Surrogate-model predictions

[ML-predicted r²SCAN+rVV10] film of trigonal SiTe2(0001) on monoclinic TaTe2(20-1): separation work = 0.36 J/m^2
[ML-predicted r²SCAN+rVV10] film of PbFCl-type BaHBr(001) on NaCl-type LiH(100): separation work = 0.2 J/m^2
[ML-predicted r²SCAN+rVV10] film of orthorhombic Cs2S3(110) on trigonal Se(10-10): separation work = 0.26 J/m^2
[ML-predicted r²SCAN+rVV10] film of rhombohedral LiPb(10-11) on orthorhombic K2Se3(010) (remark: this method failed a lab check: work of separation): separation work = 1.47 J/m^2
[ML-predicted r²SCAN+rVV10] film of hexagonal Ti(0001) on NaTl-type LiGa(111): separation work = 2.21 J/m^2
[ML-predicted r²SCAN+rVV10] film of hexagonal LaCu2(0001) on rhombohedral Ni3Se2(01-12): separation work = 2.17 J/m^2
[ML-predicted r²SCAN+rVV10] film of cubic ZnS(110) on cubic K2Pt(110): separation work = 0.84 J/m^2
[ML-predicted r²SCAN+rVV10] I-42d ZnGeP2(110) on Fm-3m NaCl(110): separation work = 0.65 J/m^2
[ML-predicted r²SCAN+rVV10] film of CsCl-type TmTl(111) on bcc Li(110): separation work = 1.57 J/m^2
[ML-predicted r²SCAN+rVV10] film of orthorhombic V2C(110) on tetragonal Ca2ZnN2(001) (remark: this method failed a lab check: work of separation): separation work = 2.45 J/m^2
[ML-predicted r²SCAN+rVV10] film of orthorhombic perovskite SrRuO3(100) on rhombohedral MnTiO3(01-12) (remark: this method failed a lab check: work of separation): separation work = 1.58 J/m^2
[ML-predicted r²SCAN+rVV10] film of tetragonal Mo2B(001) on hexagonal PtSn(10-10): separation work = 2.97 J/m^2